Machine-learning estimates, not calculations

Q: What does ML-r2SCAN+rVV10 give for orthorhombic HfTe₅(010) with a cubic Co(110) overlayer?
A: The work of separation per unit area is 1.3 J/m2.

Task: estimate the ML-r2SCAN+rVV10 result for cubic ScNi₂(100) with a cubic TbZn(110) overlayer.
Answer: work of separation per unit area 2.9 J/m2

Task: estimate the ML-r2SCAN+rVV10 result for tetragonal TbVO₄(110) with a tetragonal Ba₂HfS₄(001) overlayer.
Answer: work of separation per unit area 0.6 J/m2

Task: estimate the ML-r2SCAN+rVV10 result for P42/mnm MoO2(101) on Pmmn Cu3Sn(100).
Answer: work of separation per unit area 1.6 J/m2